Estimates for ideal, clean interfaces

## Pm-3m TmIn3(100) on Fm-3m MnS(100)
ML-r2SCAN+rVV10 results
remark: this method failed a lab check: work of separation
work of separation: 1 J/m^2

## Nb(110) on B-ended W2B(001) (CuAl2 structure)
ML-r2SCAN+rVV10 results
remark: this method has passed no lab check, and failed one on pairs that react
work of separation: 5.2 J/m^2

## Fd-3m YRh2(111) on Fm-3m Rb2S(111)
ML-r2SCAN+rVV10 results
remark: this method failed a lab check: work of separation
work of separation: 1.3 J/m^2

## ThIr₅(0001)/SrSb₂O₆(112̄0) junction
ML-r2SCAN+rVV10 results
remark: this method failed a lab check: work of separation
work of separation: 3.1 J/m^2

## Fe₄N(111)/Bi(0001) junction
ML-r2SCAN+rVV10 results
work of separation: 1.9 J/m^2

## Cmc21 Cs2S3(010) on I4/mmm Sr2TiO4(001)
ML-r2SCAN+rVV10 results
work of separation: 0.4 J/m^2

## PtAl(100)/SrO(100) junction
ML-r2SCAN+rVV10 results
remark: this method failed a lab check: work of separation
work of separation: 1 J/m^2

## Imma BaAg2(112) on F-43m TmNiSb(110)
ML-r2SCAN+rVV10 results
remark: this method failed a lab check: work of separation
work of separation: 1.6 J/m^2